Estimates for ideal, clean interfaces

Task: estimate the ML-estimated r2SCAN+rVV10 result for Sr₃SiO(010) on calcium sulfate (010).
Answer: work of separation 0.94 J/m2

Task: estimate the ML-estimated r2SCAN+rVV10 result for niobium carbide (100) on boron phosphate (100) (remark: this method failed a lab check: work of separation).
Answer: work of separation 0.41 J/m2

Task: estimate the ML-estimated r2SCAN+rVV10 result for P63/mmc TiSe(10-10) on P4/mmm FeNi(001).
Answer: work of separation 2.8 J/m2

Q: What does ML-estimated r2SCAN+rVV10 give for iridium(111) on zirconium dodecaboride (110)?
A: The work of separation is 5.77 J/m2.

Q: What does ML-estimated r2SCAN+rVV10 give for trichromium silicide (110) on Pt₃Ge(112)?
A: The work of separation is 5.11 J/m2.

Task: estimate the ML-estimated r2SCAN+rVV10 result for sodium(110)/Ca-terminated calcium titanate (010) (remark: this method failed a lab check: a work of adhesion's change between two substrates).
Answer: work of separation 0.48 J/m2

Q: What does ML-estimated r2SCAN+rVV10 give for titanium monoboride (001) on hexagonal cadmium selenide (101̄0) (remark: this method failed a lab check: work of separation)?
A: The work of separation is 1.91 J/m2.

Task: estimate the ML-estimated r2SCAN+rVV10 result for titanium aluminide (110) on hexagonal zinc sulfide (101̄0) (remark: this method failed a lab check: work of separation).
Answer: work of separation 1.41 J/m2

Q: What does ML-estimated r2SCAN+rVV10 give for pentatitanium trisilicide (101̄0) on K₃OI(100) (remark: this method failed a lab check: work of separation)?
A: The work of separation is 1.82 J/m2.

Q: What does ML-estimated r2SCAN+rVV10 give for tungsten carbide (101̄1) on TcP₃(100) (remark: this method failed a lab check: work of separation)?
A: The work of separation is 3.21 J/m2.

Q: What does ML-estimated r2SCAN+rVV10 give for bismuth(0001) on ZrIr₃(100)?
A: The work of separation is 2.71 J/m2.

Q: What does ML-estimated r2SCAN+rVV10 give for divanadium carbide (111) on monoclinic zirconia(111̄) (remark: this method failed a lab check: work of separation)?
A: The work of separation is 2.79 J/m2.

Task: estimate the ML-estimated r2SCAN+rVV10 result for dihafnium silicide (001) on titanium carbide (100).
Answer: work of separation 3.53 J/m2

Task: estimate the ML-estimated r2SCAN+rVV10 result for P-6m2 WC(10-10) on R-3m KSmS2(10-14) (remark: this method failed a lab check: work of separation).
Answer: work of separation 0.91 J/m2

Task: estimate the ML-estimated r2SCAN+rVV10 result for rubidium iodide (110) on barium iodide (101).
Answer: work of separation 0.32 J/m2

Task: estimate the ML-estimated r2SCAN+rVV10 result for TbMg(100) on Nb₃Au(100).
Answer: work of separation 3.4 J/m2

Task: estimate the ML-estimated r2SCAN+rVV10 result for antimony(0001)/niobium disilicide (0001) (remark: this method has passed no lab check, and failed one on pairs that react).
Answer: work of separation 1.22 J/m2

Q: What does ML-estimated r2SCAN+rVV10 give for MgAg(100) on Rb₂HgO₂(001) (remark: this method failed a lab check: work of separation)?
A: The work of separation is 0.31 J/m2.

Task: estimate the ML-estimated r2SCAN+rVV10 result for tantalum arsenide (001) on nickel monoaluminide (110).
Answer: work of separation 4.14 J/m2

Task: estimate the ML-estimated r2SCAN+rVV10 result for NdMg₂(110) on hexagonal molybdenum disulfide (0001) (remark: this method failed a lab check: work of separation).
Answer: work of separation 1.21 J/m2

Q: What does ML-estimated r2SCAN+rVV10 give for cubic germanium telluride (100) on strontium sulfide (100)?
A: The work of separation is 0.64 J/m2.

Task: estimate the ML-estimated r2SCAN+rVV10 result for hafnium nitride (100) on lithium arsenide (0001) (remark: this method failed a lab check: work of separation).
Answer: work of separation 0.92 J/m2

Task: estimate the ML-estimated r2SCAN+rVV10 result for NbIr₃(100) on HfSiS(001).
Answer: work of separation 2.47 J/m2

Q: What does ML-estimated r2SCAN+rVV10 give for yttrium orthoaluminate (100) on tetragonal hafnium oxide (100)?
A: The work of separation is 2.39 J/m2.